Rough figures, taken from calculations and perturbed at random.

Applied to P on Ge's site next to a vacancy of Ge in alpha-quartz GeO2 (P3121) (remark: P_Ge–v_Ge(-3) may not be converged; P_Ge–v_Ge can rearrange into a lower defect; v_Ge(-4) may not be converged; v_Ge can rearrange into a lower defect), approximate r²SCAN gives the binding energy (positive if they attract) (P_Ge(+1) + v_Ge(-4) → P_Ge–v_Ge(-3)) as 2.71 eV.
The approximate HSE number for the binding energy (positive if they attract) (Fermi level at mid-gap) of a complex of a vacancy on the W sublattice and N substituting for Se in 2H-WSe2 (#194) is -0.2 eV.
For reference, the approximate HSE binding energy (positive if they attract) (Fermi level at mid-gap) for a complex of a vacancy on the O sublattice and Si substituting for Hf in monoclinic HfO2 (#14) is 1.20 eV.
If approximate HSE is used for a complex of interstitial O and Cl substituting for O in baddeleyite (ZrO2), the resulting binding energy (positive if they attract) (Cl_O(+1) + O_i(0) → Cl_O–O_i(+1)) is about 0.18 eV.
For a complex of S substituting for O and Ge substituting for Si in low quartz (SiO2), we find the approximate HSE binding energy (positive if they attract) (Ge_Si(0) + S_O(+1) → Ge_Si–S_O(+1)) to be about -0.12 eV.
System: In on Hf's site next to a vacancy of O in monoclinic HfO2 (P21/c); functional: approximate r²SCAN; binding energy (positive if they attract) (In_Hf(-1) + v_O(+2) → In_Hf–v_O(+1)): about 1.1 eV.
[approximate PBE0] The binding energy (positive if they attract) (Hf_Al(0) + Sc_Al(0) → Hf_Al–Sc_Al(0)) for Hf on Al's site next to Sc on Al's site in wurtzite AlN (P63mc) is about 0.6 eV.
The binding energy (positive if they attract) (C_N(0) + Sc_Ga(0) → C_N–Sc_Ga(0)) that approximate r²SCAN assigns to a complex of Sc substituting for Ga and C substituting for N in hexagonal GaN is -0.07 eV.
Approximate PBE0 puts the binding energy (positive if they attract) (Sc_Hf(-1) + Sr_Hf(0) → Sc_Hf–Sr_Hf(-1)) for a complex of Sr substituting for Hf and Sc substituting for Hf in baddeleyite-type HfO2 (remark: the host may rearrange around Sc_Hf–Sr_Hf(-1); the host may rearrange around Sr_Hf(0)) at about 0.06 eV.
In this work, the binding energy (positive if they attract) (Si_In(+1) + v_In(+2) → Si_In–v_In(+3)) for Si on In's site next to a vacancy of In in bixbyite In2O3 (Ia-3) (remark: the host may rearrange around Si_In–v_In(+3); v_In(+2) can rearrange into a lower defect; the host may rearrange around v_In(+2)) at the approximate r²SCAN level is 0.63 eV.
For a system consisting of a complex of Se substituting for P and P on the In site in zinc-blende InP (#216), the approximate r²SCAN binding energy (positive if they attract) (P_In(+1) + Se_P(+1) → P_In–Se_P(+2)) is 0.10 eV.
In the case of a complex of a single vacancy and Ge at a substitutional site in C (#227), the binding energy (positive if they attract) (Ge_C(0) + v_C(-1) → Ge_C–v_C(-1)) from approximate HSE is about 6.17 eV.
The value we adopt for the approximate HSE binding energy (positive if they attract) (Si_Sc(-1) + Si_Sc(-1) + 2 e⁻ → Si_Sc–Si_Sc(-4)) of a complex of Si substituting for Sc and Si substituting for Sc in cubic Sc2O3 (#206) (remark: some electrons of Si_Sc–Si_Sc(-4) may be the host's own) is about 1.34 eV.
We report the approximate PBE0 binding energy (positive if they attract) (C_N(0) + Si_B(+1) → C_N–Si_B(+1)) for a complex of Si substituting for B and C substituting for N in hexagonal BN as -0.1 eV.
This section concerns a complex of a vacancy on the Mg sublattice and F substituting for O in rock-salt MgO, whose binding energy (positive if they attract) (F_O(+1) + v_Mg(0) → F_O–v_Mg(+1)) in approximate PBE0 is about 0.94 eV.
For the binding energy (positive if they attract) (Ca_Al(0) + Cu_i(+2) → Ca_Al–Cu_i(+2)) for a complex of interstitial Cu and Ca substituting for Al in corundum (Al2O3), the approximate r²SCAN value is 1.43 eV.
For a complex of Ge substituting for Y and Ca substituting for Y in cubic Y2O3 (#206), the approximate PBE0 binding energy (positive if they attract) (Ca_Y(-1) + Ge_Y(+1) → Ca_Y–Ge_Y(0)) is 0.3 eV.
For a complex of N on the B site and Al substituting for B in hexagonal BN (remark: N_B(+2) may not be converged), the approximate r²SCAN binding energy (positive if they attract) (Al_B(0) + N_B(+2) → Al_B–N_B(+2)) is about 0.94 eV.
